Values estimated by a neural network for materials that may not exist (not first-principles results)

With an ML model of a dielectric-dependent hybrid + spin-orbit coupling, we obtain for the β-Al0.5In0.5GaO3/β-(Al0.125Ga0.875)2O3 heterojunction, (−201) orientation, at the in-plane lattice constant of β-Al0.75In0.25GaO3 (remark: this method failed a lab check) a ΔE_v (β-Al0.5In0.5GaO3 relative to β-Al0.25Ga1.75O3) of 0.42 eV. Calculations on ScZrOs2 [Fm-3m] with ML-r²SCAN yield an intrinsic resistivity at 300 K of 4.27 μΩ-cm. With ML-r2SCAN with HSE06 band edges, we obtain for Y2In on AlAs(001) (remark: this method failed a lab check) a barrier height Φ_Bn of 0.38 eV. With ML-r²SCAN, we obtain for crystalline NbZrN2 on amorphous Al2O3 (remark: a learned potential made the glass; this method failed a lab check) an effective metal work function of 4.08 eV. Calculations on AlMoSbO6 [P42nm] with ML-r²SCAN yield a K_0 of 239 GPa. Calculations on K3BaCu7S6 [C2/m] with ML-r2SCAN+rVV10 yield a m_h of 0.74 m0. With ML-r2SCAN+rVV10, we obtain for Te0.52Se0.25Ge0.23 glass (remark: a learned potential made the glass) a mass density of 5.03 g/cc. Calculations on CaBe2Ge2 [P4/nmm] with ML-r²SCAN yield an E_form of -0.31 eV/atom. Calculations on Mg2AuRh2Ag [P4/mmm] with ML-r²SCAN yield a r2SCAN plasma frequency of 5.07 eV. Calculations on the scandium phosphate (100)/zinc(0001) interface with ML-r2SCAN+rVV10 with HSE06 band edges yield a barrier height Φ_Bn of 1.70 eV. Calculations on Ba2CdPuO6 [P21/c] with ML-r²SCAN yield a m_h of 5.8 m0. Calculations on the InGaP (In fraction 0.5)/InAlP (In fraction 0.75) heterojunction, (001) orientation, at the in-plane lattice constant of In0.625Al0.375Sb with ML-HSE06 + spin-orbit coupling (remark: this method failed a lab check) yield a ΔE_v (In0.5Ga0.5P relative to In0.75Al0.25P) of 0.22 eV. With ML-HSE, we obtain for a (010) slab of Mn2Te3O8 [P1] (from the bulk band edges) an ionization potential of 6.01 eV. Calculations on a (110) slab of Ca3Ir5 [Cmcm] with ML-r²SCAN yield a workfunction of 3.06 eV. With ML-r²SCAN, we obtain for the aluminum–copper anti-site defect pair in CuAl [P4/mmm] (charge: 0) a swap energy ΔE_swap for two nearby atoms of 0.88 eV. With ML-r2SCAN with HSE06's shift, we obtain for Te0.54Ge0.43S0.03 glass (remark: a learned potential made the glass; this method failed a lab check) a predicted Tauc optical gap of 0.38 eV. With ML-r²SCAN, we obtain for La2Zn2O2Te2Se [I-4m2] an E_form of -2.12 eV/atom. Calculations on molybdenum ditelluride (001) (P21/m)/niobium pentoxide (100) (C2/c) with ML-r2SCAN+rVV10 with HSE06 band edges (remark: this method failed a lab check) yield a barrier height Φ_Bn of 0.46 eV. With ML-r2SCAN with HSE06 band edges, we obtain for NbS on GaN(10-10) (remark: this method failed a lab check) a barrier height Φ_Bn of 0.84 eV. Calculations on a neutral V_{Pt} center in CaPtP [P63/mmc] (Pt-rich chemical potentials) with ML-r²SCAN yield a ΔE_f of 1.37 eV. Calculations on Y3SrHgTa3O14 [R-3m] with ML-r2SCAN+rVV10 yield a K_0 of 182 GPa. Calculations on a (11-20) slab of SrC8 [P6/mmm] with ML-r²SCAN yield a workfunction of 3.00 eV. Calculations on MgPdAgAl [F-43m] with ML-r²SCAN yield a predicted E_gap of 0.00 eV. With ML-r²SCAN, we obtain for amorphous Hf0.62Si0.21La0.17O1.915 (remark: a learned potential made the glass) a zero-frequency dielectric constant of 16.2. Calculations on a (100) slab of Lu3Mg6Cr9Ga4S30 [P21/m] with ML-r²SCAN yield an ionization potential of 5.59 eV. With ML-r²SCAN, we obtain for a (131) slab of CaAg2HfO4 [P2] an ionization potential of 4.99 eV. Calculations on a (110) slab of NbGdO4 [C2/m] (from the bulk band edges) with ML-HSE yield an ionization potential of 7.25 eV. Calculations on CoS [P21] with ML-r2SCAN+U and HSE06 yield a static dielectric constant κ of 14.5. Calculations on a V_{S} center in SiS2 [P21/c] with ML-r2SCAN+rVV10 with HSE06 band edges (remark: further charges may be stable) yield a trap level E_t − E_v (0/-1) of 3.54 eV. With ML-r²SCAN, we obtain for Yb7Al5Ge8 [C2/m] an intrinsic resistivity at 300 K of 58 μΩ-cm. With ML-r2SCAN+rVV10, we obtain for a (310) slab of Sc20Ti5Pt8N12 [P4/m] a workfunction of 3.32 eV. With ML-HSE, we obtain for S on F's site in BiSnO2F [P21/m] (remark: further charges may be stable) a trap level E_t − E_v (0/-1) of 0.62 eV.